Every entry in this file is a machine-learned estimate of what the listed functional would return, not a calculated or measured result. Some random noise has been added.

The short answer is that the surrogate r²SCAN relaxed adhesion energy (work per area to split the interface, minimized over which surface keeps the impurity) for the Os(0001)/PbF2(110) (fluorite type) interface with an amount of C equivalent to 0.20 ML (remark: not checked against measurements) is 0.25 J/m2.
For In(Si)–S(C) in 3C-SiC (F-43m, #216), we find the surrogate HSE06 binding energy (neutral defects, positive if bound) to be 2.5 eV.
Estimated interface segregation energy for Te occupying one Si site where WSi2 (MoSi2 type) meets Si(100) (remark: an idealized interface) (surrogate r²SCAN): -2.0 eV.
Result for the Ru(0001)/HfO2(001) (tetragonal zirconia structure) interface after the addition of F at a coverage of 0.42 ML (remark: not checked against measurements), surrogate r²SCAN level, impurity-modified work of separation: 2.0 J/m2.
Method: surrogate HSE06; property: binding energy (energy released when two neutral defects form a neutral pair); structure: single-layer WS2 in which the V_W defect has captured the Co adatom; value: about 4.42 eV.
With exchange and correlation described by surrogate r²SCAN, the interface segregation energy (lowest-energy interface site minus semiconductor bulk site) for an interface between Ba (bcc) and Si(100) containing interstitial Pd (remark: an idealized interface) is -2.2 eV.
For the relaxed work of adhesion of the Al(111)-on-MoSi2(101) (molybdenum disilicide type) interface carrying 0.75 ML of N (remark: not checked against measurements), surrogate r²SCAN yields 0.68 J/m2.
The predicted interfacial segregation energy (energy at the preferred interface site, taking the semiconductor interior as zero) for one S atom in place of a host Si atom at the plane of contact between Zn (hcp) and Si(111) (remark: an idealized interface), using surrogate r²SCAN, is -2.24 eV.
As for As on Zn's site next to interstitial Hf in InGaZnO4 (P2/m, an ordered alloy), the association energy for neutral pair from neutral constituents (isolated defects minus complex) with surrogate HSE06 comes out at 1.0 eV.
The surrogate HSE06 functional places the E_b (neutral defects, energy released on pairing) for the Ni–C complex (Ni_i–C_O) in hafnium oxide (HfO2) (No. 29) at 4.4 eV.
[surrogate HSE06] The pair binding energy (neutral defects, positive = bound) for the Cl_{P}–S_{P} complex in InP is 0.14 eV.
Note on Nb substituting for Al next to Sb substituting for As (Nb_Al–Sb_As) in zinc-blende AlAs (F-43m): binding energy (positive if they attract) (between neutral defects) with surrogate HSE06 is 0.5 eV.
